According to ML-r²SCAN+U, monoclinic zinc titanium oxide Zn2Ti2O5 (#10) has a ħω_p of 2.39 eV.

According to ML-r2SCAN, hexagonal Ag1 Li3 Mn1 Pt1 Y3 (#174) has a ħω_p of 2.60 eV.

According to ML-r2SCAN, tetragonal Sr5In2Al intermetallic (#140) has a ħω_p of 1.91 eV.

According to ML-r2SCAN, orthorhombic Zr6CuBi intermetallic (#38) has a ħω_p of 2.44 eV.

At the ML-r2SCAN level, monoclinic titanium osmium silicide Ti2Os3Si (#8) shows a ħω_p of 1.53 eV.

At the ML-r2SCAN level, Mg2Ir5B2P (P4/mbm) shows a ħω_p of 4.12 eV.

At the ML-r2SCAN level, hexagonal Hf6ZnSn2 intermetallic (#189) shows a ħω_p of 3.40 eV.

According to ML-r2SCAN, monoclinic SrAu2Zn3 intermetallic (#12) has a ħω_p of 4.68 eV.

At the ML-r2SCAN level, tetragonal Au7 Cu1 Si1 Sn7 Y6 (#123) shows a ħω_p of 3.75 eV.

At the ML-r2SCAN level, orthorhombic zirconium tin oxide Zr3SnO (#63) shows a ħω_p of 3.13 eV.

According to ML-r2SCAN, BaSr3Pt8 (R3m) has a ħω_p of 4.00 eV.

According to ML-r2SCAN, triclinic Ag40Au15Hg intermetallic (#1) has a ħω_p of 6.63 eV.

At the ML-r2SCAN level, triclinic Al4 Ba4 Ga8 La1 Zn3 (#1) shows a ħω_p of 2.92 eV.

According to ML-r2SCAN, tetragonal Be1 Ge1 Nb2 Pa1 Si1 (#107) has a ħω_p of 3.29 eV.

According to ML-r2SCAN, tetragonal Y2ScBe2Al14 intermetallic (#82) has a ħω_p of 4.05 eV.

According to ML-r2SCAN, orthorhombic As4 Sb1 Te3 (#65) has a ħω_p of 7.94 eV.

At the ML-r2SCAN level, triclinic strontium platinum phosphide Sr8Pt2P (#2) shows a ħω_p of 1.73 eV.

At the ML-r2SCAN level, rhombohedral titanium technetium nitride Ti8TcN3 (#166) shows a ħω_p of 2.87 eV.

At the ML-r2SCAN level, PtSn4Te2 (P-3m1) shows a ħω_p of 3.29 eV.

At the ML-r²SCAN+rVV10 level, monoclinic gallium vanadium telluride GaVTe4 (#12) shows a ħω_p of 2.28 eV.

At the ML-r2SCAN level, orthorhombic titanium sulfide TiS (#38) shows a ħω_p of 0.93 eV.

According to ML-r2SCAN, tetragonal lanthanum tin germanide LaSnGe3 (#107) has a ħω_p of 5.62 eV.

At the ML-r2SCAN level, hexagonal As1 Co5 Pt5 Y1 (#189) shows a ħω_p of 3.23 eV.

According to ML-r²SCAN+rVV10, cubic Bi1 Pt1 Sb3 Sc1 (#221) has a ħω_p of 4.80 eV.